At the ML-r2SCAN+rVV10 with HSE06 band edges level, Pb(111)/TiO2(110) (rutile structure) shows an n-type Schottky barrier of 0.52 eV.

At the ML-r2SCAN+rVV10 with HSE06 band edges level, Ti(0001) on TiO2-ended SrTiO3(001) (cubic perovskite structure) shows an n-type Schottky barrier of -0.01 eV.

According to ML-r2SCAN+rVV10 with HSE06 band edges, Pt(111)/La2O3(0001) (A-type sesquioxide type) has an n-type Schottky barrier of 3.19 eV.

At the ML-r2SCAN+rVV10 with HSE06 band edges level, Ce(111) on KBr(001) (rock salt structure) shows an n-type Schottky barrier of 1.08 eV.

At the ML-r2SCAN+rVV10 with HSE06 band edges level, Fe(110) on LaGaO3(120) (orthorhombic perovskite structure) shows an n-type Schottky barrier of 2.10 eV.

According to ML-r2SCAN+rVV10 with HSE06 band edges, K(110) on MgO(110) (rock salt structure) has an n-type Schottky barrier of 2.41 eV.

According to ML-r2SCAN+rVV10 with HSE06 band edges, Cd(0001)/YAlO3(001) (orthorhombic perovskite type) has an n-type Schottky barrier of 3.31 eV.

According to ML-r2SCAN+rVV10 with HSE06 band edges, W(110)/C(001) (diamond structure) has an n-type Schottky barrier of 4.23 eV.

According to ML-r2SCAN+rVV10 with HSE06 band edges, K(110) on MgF2(101) (rutile structure) has an n-type Schottky barrier of 1.30 eV.

At the ML-r2SCAN+rVV10 with HSE06 band edges level, Ni(001)/In2O3(01−12) (corundum structure) shows an n-type Schottky barrier of -0.17 eV.

At the ML-r2SCAN+rVV10 with HSE06 band edges level, TiN(001) on Y2Si2O7(111) (thortveitite structure) shows an n-type Schottky barrier of 1.56 eV.

According to ML-r2SCAN+rVV10 with HSE06 band edges, Mo(110)/CuAlO2(01−12) (delafossite type) has an n-type Schottky barrier of 1.82 eV.

At the ML-r2SCAN+rVV10 with HSE06 band edges level, NiAl(110)/Ta2O5(100) (B-type pentoxide type) shows an n-type Schottky barrier of 0.64 eV.

At the ML-r2SCAN+rVV10 with HSE06 band edges level, Mo(110) on CaMoO4(112) (scheelite structure) shows an n-type Schottky barrier of 0.60 eV.

At the ML-r2SCAN+rVV10 with HSE06 band edges level, TiAl(101)/SrSnO3(001) (orthorhombic perovskite type) shows an n-type Schottky barrier of -0.28 eV.

At the ML-r2SCAN+rVV10 with HSE06 band edges level, Zr(0001)/C(110) (diamond structure) shows an n-type Schottky barrier of 4.17 eV.